Neural-network predictions:

When amorphous Sb86Al14 oxide is calculated with ML-r2SCAN (remark: a learned potential made the glass), the E_form is -1.93 eV per atom.
We ran ML-r2SCAN on amorphous As23Mg11Si66 (remark: a learned potential made the glass) and found that its static relative permittivity is 14.2.
When In₅Co (Cmcm) is calculated with ML-r2SCAN, the ΔHf is 0.05 eV per atom.
We ran ML-r²SCAN+rVV10 on Mg5Be7As8 (Pm) and found that its hole effective mass is 0.39 m₀.
We ran ML-r2SCAN on TiNbSi₂Sb₂ (P-3m1) and found that its shear modulus G is 71 GPa.
We ran ML-r²SCAN+rVV10 on Bi₃Mo₄As₃Te₈ (P3) and found that its hole effective mass is 1.20 m₀.
When Tl₃Ac₃CeS₈ (R-3m) is calculated with ML-r²SCAN+rVV10, the hole effective mass is 0.85 m₀.
We ran ML-r2SCAN on Ca3ScMg4 (P4/mmm) and found that its plasma frequency ωp is 4.20 eV.
When Te₂Ag₉Sn (R-3m) is calculated with ML-r2SCAN, the plasma frequency ωp is 4.13 eV.
When 1L GaSe/TiN(110) is calculated with ML-r²SCAN+rVV10 with HSE06 band edges (remark: this method failed a lab check), the Schottky barrier to the conduction band is 0.90 eV.
We ran ML-r2SCAN on CrSiTeO₈ (C222₁) and found that its CBM effective mass is 7.3 m₀.
When Mg(0001) in contact with wurtzite-type ZnO(10−10) is calculated with ML-r²SCAN+rVV10 with HSE06 band edges, the Schottky barrier to the conduction band is -0.36 eV.